At the ML-r2SCAN+rVV10 level, SrCa$_{5}$O$_{6}$ in #12 shows a predicted electronic band gap of 4.1 eV.